Surrogate-model predictions

ML-predicted HSE06 run on 4H-carborundum (space group P63mc), interstitial Cu diffusion, neutral finished: migration barrier = 1.23 eV
estimated HSE06 run on α-aluminum(III) oxide, W_Al-Vac_Al finished: pairing energy (positive if bound) for (W_Al-Vac_Al)′′ from W_Al• + Vac_Al′′′ = 1.7 eV
surrogate HSE06 run on rutile titanium(IV) oxide, Ca_Ti-Ge_Ti finished: pairing energy (positive if bound) for neutral defects = 0.23 eV
estimated HSE06 run on monoclinic HfO2 (space group P21/c), P on Hf's site next to Si on Hf's site finished: pairing energy (positive if bound) for Fermi level at the conduction band minimum = -0.25 eV
ML-estimated HSE06 run on gallium mononitride, S_N-Cr_i (remark: shallow levels aren't counted) finished: (+4/+3) transition level above the valence band = 0.09 eV
surrogate HSE06 run on aluminium nitride, Fe_i-H_i finished: pairing energy (positive if bound) for (Fe_i-H_i)× from Fe_i• + H_i′ = 1.22 eV
ML-estimated HSE06 run on zinc monoxide, In_Zn-Zn_i finished: pairing energy (positive if bound) for (In_Zn-Zn_i)••• from In_Zn• + Zn_i•• = -1.12 eV
ML-predicted HSE06 run on HfSiO4 (space group I41/amd), Mo migration by the interstitial mechanism, zircon-type, charge +3 finished: migration barrier = 1.31 eV